Machine-learning estimates, not calculations

Crystal, Theory, Remark, Work of separation W_sep [J m-2]
LaMg2(111) [Fd-3m] on Ta2C(01-11) [P-3m1], estimated r2SCAN+rVV10, -, 2.6
Co(0001) on a WSi-terminated W5Si3(110) substrate, estimated r2SCAN+rVV10, "this method has passed no lab check, and failed one on pairs that react", 4.6
Ni3N(10-11) [P6_322] on IrGe(011) [Pnma], estimated r2SCAN+rVV10, -, 3.7
BaMoO3(110) [Pm-3m] on AuZn(111) [Pm-3m], estimated r2SCAN+rVV10, -, 1.2
RuAl(110) on a LiF(001) substrate, estimated r2SCAN+rVV10, this method failed a lab check: a work of adhesion's change between two substrates, 0.4
CaO2(001) [I4/mmm] on CaP(10-10) [P-62m], estimated r2SCAN+rVV10, -, 2.1
YSi2(11-20) [P6/mmm] on TlInSe2(100) [I4/mcm], estimated r2SCAN+rVV10, this method failed a lab check: work of separation, 0.5
Nb6C5(110) [C2/m] on ScPt(110) [Pm-3m], estimated r2SCAN+rVV10, -, 3.5
TiSe2(0001) [P-3m1] on Bi4Se3(0001) [R-3m], estimated r2SCAN+rVV10, -, 0.4
TaNi3(001) [Pmmn] on Ta2Se3(10-1) [P2_1/m], estimated r2SCAN+rVV10, -, 1.7
Ag3Sn(001) [Pmmn] on Ga2O3(100) [C2/m], estimated r2SCAN+rVV10, this method failed a lab check: work of separation, 0.5
K(110) on a C49-type TiSi2(010) substrate, estimated r2SCAN+rVV10, "this method has passed no lab check, and failed one on pairs that react", 1
GdSb(100) [Fm-3m] on CoSi(111) [P2_13], estimated r2SCAN+rVV10, -, 2.2
YAg(100) [Pm-3m] on Pd7Se4(100) [P2_12_12], estimated r2SCAN+rVV10, -, 4.2
ZrIr3(111) [Pm-3m] on VN(100) [Fm-3m], estimated r2SCAN+rVV10, -, 2.9
Pnnm Zr2Se(100) on Cmcm TaB(010), estimated r2SCAN+rVV10, -, 3.2